Compound  Space group  Case  Functional  Remark  Result
non-crystalline 34.5Al2O3–56.1SiO2–9.4Y2O3 (mol%)  -  -  ML-r²SCAN  a learned potential made the glass  formation energy -3.13 eV atom⁻¹
BaAlF5  P21/c  F vacancy  ML-HSE  further charges may be stable  (0/1-) thermodynamic transition level above the valence band edge 8.38 eV
Sr2LuPaO6  P21/c, no. 14  neutral O vacancy (V_O), O-rich conditions  ML-r²SCAN  -  E_form 6.80 eV
HfNi2Ga/4H-SiC (0001) interface  -  -  ML-r2SCAN with HSE06 band edges  this method failed a lab check  electron injection barrier 1.04 eV
InxGa1−xP (x = 0.125)/Al0.625In0.375As0.875Sb0.125 heterojunction on a (110) InP substrate  -  -  ML-HSE06+SOC  this method failed a lab check  valence band discontinuity ΔE_v (positive if higher in In0.125Ga0.875P) -0.02 eV
Bi2Te2Se (0001) [R-3m]/ZnSnF6 (01-12) [R-3] junction  -  -  ML-r2SCAN+rVV10 with HSE06 band edges  -  valence band discontinuity ΔE_v (positive if higher in Bi2Te2Se) 5.98 eV
non-crystalline Si33B26H22N19 (mass density 2.449 g cm⁻³)  -  -  ML-r2SCAN+rVV10  a learned potential made the glass  Young modulus 160 GPa
SrPd4O8  R-3m, no. 166  -  ML-r²SCAN  -  average electron effective mass 4.3 m₀
TiAg4Zn5(0 0 1) surface  P4/mmm, no. 123  -  an ML model of the study of adsorption in HSE06 (starting from r2SCAN's structures)  -  DFT-HSE06 adsorption energy of atomic hydrogen 0.16 eV
SmHS  P-6m2, no. 187  neutral S vacancy (V_S), S-rich conditions  ML-r²SCAN  -  E_form 4.66 eV
Sb (antimony)  R-3m, no. 166  dilute Ti solute  ML-r2SCAN+rVV10  -  solution energy E_sol (elemental solute reference) 0.70 eV
La6SmAlCN(0 1 0) surface  Pmmn, no. 59  -  ML-r²SCAN  -  work function Φ 2.52 eV